At the ML-RPBE level, the (112̄0) facet of Bi₃AsTe₃Se₃ (space group R3m) shows an adsorption energy of H by RPBE of 0.60 eV.
According to an ML model of the study of adsorption in HSE06+D4 (starting from r2SCAN's structures), the (001) facet of ScHfIr₆ (space group P4/mmm) has an adsorption energy of Cl by HSE06+D4 of -2.26 eV.
According to ML-RPBE, the (110) facet of Nb₃Sn (space group P4₂/n) has an adsorption energy of CO by RPBE of -1.90 eV.
At the ML model of the study of adsorption in HSE06 (starting from r2SCAN's structures) level, the (107) facet of Y₃Ni₄Si₄ (space group Immm) shows an adsorption energy of H by HSE06 of -0.83 eV.
At the ML-RPBE level, the (101) facet of ZrWSi (space group Pnma) shows an adsorption energy of O by RPBE of -2.38 eV.
According to ML-RPBE, the (100) facet of Ag₅SbSe₄ (space group Cmc2₁) has an adsorption energy of H by RPBE of 0.82 eV.
At the ML-RPBE level, the (001) surface of CaRhSiN (space group P4/nmm) shows an adsorption energy of CO by RPBE of -0.81 eV.
At the ML model of the study of adsorption in HSE06+D4 (starting from r2SCAN's structures) level, the (201) surface of Rb3La2YTe6 (space group C2/m) shows an adsorption energy of CO by HSE06+D4 of -0.56 eV.